Compound  Space group  Case  Theory  Remark  Result
Mg2InTaN4  Pmn21  -  ML-HSE06  -  predicted band gap 3.70 eV
Ba₂Sr₃YIn₆  P4₂/nmc, #137  (1 1 0)-oriented surface  ML-RPBE  -  RPBE ΔE_ads(*S) -2.17 eV
Hf₂NiC  Cmcm, #63  -  ML-HSE06  -  predicted band gap 0.00 eV
TiRhCu  Pnma, #62  -  ML-r²SCAN, quasi-harmonic to first order  -  direction-averaged linear expansion coefficient αL(300 K) computed with the r2SCAN functional 10.5 10⁻⁶/K
KNbO₃/NaNbₓSb₁₋ₓO₃ (x = 0.75) heterojunction on a (001) SrHf₀.₅Ge₀.₅O₃ substrate  -  -  an ML model of a dielectric-dependent hybrid + SOC  this method failed a lab check  conduction-band offset (NaNb₀.₇₅Sb₀.₂₅O₃ minus KNbO₃) 0.37 eV
a-Ta₀.₆Zn₀.₄O₁.₆₃N₀.₁₈ on a 4H-SiC substrate  -  -  ML-r²SCAN with hybrid band edges  a learned potential made the glass; this method failed a lab check  CBO (Ta₀.₆Zn₀.₄O₁.₆₃N₀.₁₈ relative to 4H-SiC) 0.22 eV
amorphous SiSe (atomic ratio Si:Se = 12:88)  -  -  ML-HSE06  a learned potential made the glass  predicted band gap excluding tail states 2.39 eV
a-Hf₂Y₂O₇ on a SiGe₃ substrate  -  -  ML-r²SCAN with hybrid band edges  a learned potential made the glass; this method failed a lab check  CBO (Hf₂Y₂O₇ relative to SiGe₃) 2.40 eV